Estimates, from a fitted model

Per our discussion, AgFeC has an ML-estimated highest phonon frequency of 82.7 meV.